Neural-network predictions for known or invented materials (not simulated directly)

ML-r2SCAN+U on a learned potential's paths gives Mg migration by the vacancy mechanism in Mg3(ScO3)2 (space group Pnnm) (charge: 2, path: the easiest) a migration barrier of 1.06 eV.
ML-HSE06 on a learned potential's paths gives Mg hopping between interstitial positions in As2 Ge1 Mg1 (space group I-42d, no. 122) (ion charge: 2, path: the easiest) a migration barrier of 0.45 eV.
ML-HSE06 on a learned potential's paths predicts that Ba migration by the vacancy mechanism in Ba2Al8S13 (space group Pm) (charge: 2, path: the easiest) has a migration barrier of 1.45 eV.
ML-HSE06 on a learned potential's paths predicts that V_{Sr} migration in As2 O7 Sr2 (space group Fd-3m, no. 227) (ion charge: 2, path: the easiest) has a migration barrier of 1.56 eV.
ML-r2SCAN on a learned potential's paths predicts that V_{Fe} migration in B6 Ca1 Fe12 (space group R-3m, no. 166) (path: the easiest) has a migration barrier of 1.60 eV.
ML-HSE06 on a learned potential's paths predicts that Pb hopping between interstitial positions in Ca3 Pb1 S1 Se3 (space group Pm-3m, no. 221) (ion charge: 1, path: the easiest) has a migration barrier of 0.50 eV.
ML-HSE06 on a learned potential's paths predicts that V_{Sr} migration in O9 Sr3 W2 (space group C2/c, no. 15) (ion charge: 2, path: the easiest) has a migration barrier of 0.93 eV.
ML-r2SCAN on a learned potential's paths predicts that C migration by the vacancy mechanism in C22H17P (space group P21) (path: the easiest) has a migration barrier of 0.98 eV.
ML-HSE06 on a learned potential's paths gives Mg migration by the interstitial mechanism in Mg3MoN4 (space group Pmn21) (charge: 2, path: the easiest) a migration barrier of 0.66 eV.
ML-HSE06 on a learned potential's paths predicts that As migration by the vacancy mechanism in Ca3Al2As4 (space group C2/c) (charge: -3, path: the easiest) has a migration barrier of 0.92 eV.
ML-r2SCAN on a learned potential's paths predicts that Ac migration by the vacancy mechanism in Ac2Tb2Sn2Rh2O13 (space group Fd-3m) (charge: 3, path: the easiest) has a migration barrier of 3.14 eV.
ML-r2SCAN+rVV10 on a learned potential's paths predicts that Se hopping between interstitial positions in La2 Se4 Zn1 (space group I-4, no. 82) (path: the easiest) has a migration barrier of 0.36 eV.
ML-HSE06 on a learned potential's paths predicts that Be migration by the interstitial mechanism in CdBe7Se8 (space group F-43m) (charge: 2, path: the easiest) has a migration barrier of 0.77 eV.
ML-r2SCAN on a learned potential's paths predicts that Br hopping between interstitial positions in Br1 Ce1 Ni1 Sn1 (space group Pnma, no. 62) (path: the easiest) has a migration barrier of 0.55 eV.
ML-r2SCAN on a learned potential's paths gives V_{C} migration in C5 Hf4 (space group I4/m, no. 87) (path: the easiest) a migration barrier of 2.69 eV.
ML-r2SCAN on a learned potential's paths gives V_{Ra} migration in scheelite-type RaMoO4 (ion charge: 2, path: the easiest) a migration barrier of 1.58 eV.
ML-r2SCAN on a learned potential's paths gives Cd migration by the vacancy mechanism in IrCdTlH6 (space group P312) (charge: 2, path: the easiest) a migration barrier of 1.03 eV.
ML-r2SCAN on a learned potential's paths gives V_{Ti} migration in N7 Ta3 Ti3 (space group P1, no. 1) (path: the easiest) a migration barrier of 2.81 eV.
ML-r2SCAN on a learned potential's paths gives V_{C} migration in C1 Zr1 (space group Fm-3m, no. 225) (path: the easiest) a migration barrier of 4.24 eV.
ML-r2SCAN on a learned potential's paths gives Ba hopping between interstitial positions in Ba1 Ge4 O9 (space group P321, no. 150) (ion charge: 2, path: the easiest) a migration barrier of 1.00 eV.
ML-r2SCAN on a learned potential's paths gives C hopping between interstitial positions in C1 In1 Ta2 (space group P6_3/mmc, no. 194) (path: the easiest) a migration barrier of 1.21 eV.
ML-r2SCAN on a learned potential's paths gives Cl hopping between interstitial positions in Cl3 O10 Se2 Tb5 (space group C2/m, no. 12) (ion charge: -1, path: the easiest) a migration barrier of 0.67 eV.
ML-r2SCAN on a learned potential's paths predicts that V_{Ga} migration in As8 B1 Ga7 (space group Cm, no. 8) (ion charge: 3, path: the easiest) has a migration barrier of 1.76 eV.
ML-r2SCAN on a learned potential's paths gives Co hopping between interstitial positions in B1 Co1 Fe3 Y1 (space group P6/mmm, no. 191) (path: the easiest) a migration barrier of 0.66 eV.